Machine-learning estimates, not calculations

At the ML-predicted HSE06 level, a complex of As in place of one O atom and substitutional Cu on the Hf sublattice in ferroelectric orthorhombic HfO2 (remark: shallow levels aren't counted) shows a thermodynamic charge transition level (+4/+2) from the valence band of 1.73 eV. According to ML-estimated HSE06, a nearest-neighbor pair of Sr on the Zr site and a Na atom occupying a Hf site in Hf0.5Zr0.5O2 in hafnia's polar orthorhombic form, with Hf and Zr in alternate (001) planes (remark: shallow levels aren't counted) has a transition level for 0/-1 relative to the VBM of 1.03 eV. According to ML-predicted HSE06, Cl on N's site next to F on N's site in wurtzite GaN (P63mc) has a binding energy associated with Cl_N(0) + F_N(0) → Cl_N–F_N(0) of 0.82 eV. At the ML-predicted HSE06 level, a Na interstitial beside interstitial H in monoclinic ZrO2 (remark: shallow levels aren't counted) shows a +2/0 ionization level above the VBM of 3.73 eV. According to estimated HSE06, the N_O-Si_Sn pair in rutile SnO2 has a defect-pair binding energy for N_O(+4) + Si_Sn(+1) → N_O–Si_Sn(+5) of 1.61 eV. According to ML-predicted r2SCAN, interstitial hafnium diffusion in SiO2 (P3221) (α-quartz, charge +1) has a long-range migration barrier of 1.13 eV. At the ML-HSE06 level, a nearest-neighbor pair of a Si_N substitution and a Li atom occupying an Al site in wurtzite AlN shows an energy gain upon Li_Al(-2) + Si_N(-1) → Li_Al–Si_N(-3) of -0.98 eV. At the surrogate HSE06 level, the Cd-on-Ga substitution as a nearest neighbour of the Ag_Ga substitutional defect in β-Ga2O3 (C2/m) shows a binding energy in the neutral charge state of 0.47 eV. At the surrogate HSE06 level, the Co_Si-C_i complex in 4H-SiC shows an energy gain upon Co_Si(-2) + C_i(0) → Co_Si–C_i(-2) of 1.61 eV. According to surrogate HSE06, Al in place of one Si atom next to a Ga_Si substitution in beta-Si3N4 (P63/m) (remark: shallow levels aren't counted) has a transition level below conduction band (-1/-2) of 4.25 eV. According to surrogate HSE06, a complex of phosphorus in place of one sulfur atom and silicon substituting for tungsten in 2H-WS2 (P63/mmc) (remark: shallow levels aren't counted) has an energy of the 0/-1 transition above the valence band top of 0.3 eV. At the ML-estimated HSE06 level, a H atom at an interstitial site beside As in place of one O atom in α-Al2O3 shows a binding energy (positive if they attract) (between neutral defects) of 4.35 eV. According to estimated HSE06, the Ga_P substitutional defect with the N-on-P substitution as its nearest neighbour in zinc-blende InP (remark: shallow levels aren't counted) has a -1/-2 charge-state transition energy above the VBM of 1.14 eV. At the estimated HSE06 level, the N_C substitutional defect immediately neighbouring the O-on-C substitution in diamond shows a binding energy (attraction positive) for N_C(0) + O_C(0) → N_C–O_C(0) of 3.74 eV. At the ML-estimated r2SCAN level, substitutional Y on the Ga sublattice diffusing with a Ga vacancy [-3] in GaP (zinc-blende) shows a hopping barrier for long-range diffusion of 2.3 eV. At the ML-estimated HSE06 level, vanadium in an interstitial position paired with a substitutional Te atom in c-Si (remark: shallow levels aren't counted) shows a transition level above valence band (+1/0) of 1.05 eV.